Surrogate-model predictions

* baddeleyite-type HfO2, (Ti_Hf–Ta_Hf) defect complex: estimated HSE (remark: shallow levels aren't counted) charge-state transition level (0/-1) under the CBM 0.91 eV
* AlN, (Mn_i–Ti_Al) defect complex: ML-predicted HSE (remark: shallow levels aren't counted) charge-state transition level (+3/+2) under the CBM 4.36 eV
* HfZrO4 (Pc, No. 7), (Mn_i–Al_Hf) defect complex, an ordered alloy: surrogate HSE (remark: shallow levels aren't counted) charge-state transition level (-2/-3) under the CBM 0.02 eV
* monoclinic Ga2O3, defect pair of interstitial vanadium and a Ti-for-Ga substitution: surrogate HSE (remark: shallow levels aren't counted) charge-state transition level (+4/+3) under the CBM 2.55 eV